These calculated values have been blurred a little, so none is exact

formula & space group & case & functional & remark & result \\
\hline
hexagonal gallium nitride & - & lithium atom occupying a gallium lattice site & approximate HSE06 hybrid DFT & - & transition level above valence band (0/-1) 1.09 eV \\
tetragonal tin monoxide & - & tin monovacancy complexed with an yttrium atom occupying a tin lattice site & approximate HSE06 hybrid DFT & - & binding energy (positive if they attract) (between neutral defects) 1.71 eV \\
monoclinic hafnium oxide & P2$_{1}$/c, no. 14 & sulfur atom occupying an oxygen lattice site complexed with an aluminum atom occupying a hafnium lattice site & approximate HSE06 hybrid DFT & Al_Hf–S_O(+7) has rearranged away from the named sites; the host may rearrange around Al_Hf–S_O(+7); Al_Hf–S_O(+7) may not be converged; the host may rearrange around Al_Hf(+1); the host may rearrange around S_O(+6); S_O(+6) may not be converged; a level of Al_Hf–S_O may be missing & binding energy (positive if they attract) (Al_Hf(+1) + S_O(+6) → Al_Hf–S_O(+7)) 3.44 eV \\
silicon-I & - & tellurium substitutional complexed with a sulfur substitutional & approximate HSE06 hybrid DFT & - & transition level below conduction band (+1/0) 0.31 eV \\
β-silicon nitride & P6$_{3}$/m, no. 176 & oxygen atom occupying a nitrogen lattice site complexed with an oxygen atom occupying a nitrogen lattice site & approximate HSE06 hybrid DFT & the host may rearrange around O_N–O_N(-2); the host may rearrange around O_N(-1) & binding energy (positive if they attract) (O_N(-1) + O_N(-1) → O_N–O_N(-2)) 0.55 eV \\
monoclinic gallium oxide & - & tin atom occupying a gallium lattice site complexed with a beryllium atom occupying a gallium lattice site & approximate HSE06 hybrid DFT & - & transition level above valence band (+1/0) 0.43 eV \\
α-quartz silica & - & oxygen monovacancy & approximate HSE06 hybrid DFT & - & transition level above valence band (0/-1) 8.07 eV \\
A-type lanthanum oxide & - & nitrogen atom occupying an oxygen lattice site complexed with a nitrogen atom occupying an oxygen lattice site & approximate HSE06 hybrid DFT & a level of N_O–N_O may be missing & binding energy (positive if they attract) (N_O(-1) + N_O(-1) → N_O–N_O(-2)) 0.07 eV \\